Estimates, from a fitted model

For each compound: ML-estimated incompressibility [GPa]; ML-estimated elastic modulus E [GPa]
Sc₀.₃Zr₀.₇F₃.₅ is 71 110
Eu₂Ge₁₈Ti₁₅ is 122 200
Ni2Mo3C0.31N0.69 is 343 360
CZn₃Zr₅ is 121 170
Fe₀.₉₉₈Cu₀.₀₀₂CO₃ is 117 120
ISSn₂ is 29.4 35
Ho3Al5O12 is 190 280
CsNi₃ is 44.8 51
C₁₀Os is 199 360
BiH₃C₃O₆ is 24.6 35
Zn(ClO3)2 is 20.9 33
HfNbZr0.92Bi0.08Ti is 102 90
Ti2SeO is 135 180
cesium trifluorozincate is 43.3 58
HfSeZr is 121 170
AuN₂ is 44.4 56
Br₂CaO₆ is 30.0 44
Ga₄Gd₂O₉ is 171 210
Ge₁₀Lu₁₁ is 96 150
B₂Ba₃O₆ is 62 43
Cr0.16Sb1.84Te3 is 35.5 47
Ho₂O₇Zr₂ is 169 230
B₈Ti₅Tl is 206 420
indium orthoarsenate is 88 120
In0.666Pd0.902Au0.216Zn0.216 is 130 100
Nb₂Si is 193 300
Zr₀.₅₉Nd₀.₄₁ is 57 62
Mg0.04Mn0.96Cr2O4 is 200 180
AsCsH₃NO₃ (P6₃) is 19.8 24
In₃IrSm is 89 100
Zn₀.₉Ni₀.₁O is 145 120
LiB2 is 100 170